Machine-learning estimates, not calculations

With ML-predicted HSE06, we obtain for the Mo_Ga-Nb_Ga complex in wurtzite GaN a binding energy (attraction positive) for Mo_Ga(0) + Nb_Ga(0) → Mo_Ga–Nb_Ga(0) of 0.57 eV. Calculations on substitutional Li on the Hf site adjacent to the Y-on-Hf substitution in monoclinic HfO2 (space group P21/c) with surrogate HSE06 yield a complex binding energy with E_F at mid-gap of -0.45 eV. Calculations on the S_C-Se_C complex in 4H-SiC with ML-predicted HSE06 yield a fixed-charge binding energy (q = +4) of -1.77 eV. Calculations on a complex of Mo substituting for Ga and a H atom at an interstitial site in monoclinic Ga2O3 with ML-HSE06 (remark: shallow levels aren't counted) yield a E_C − ε(+3/+2) of 2.51 eV.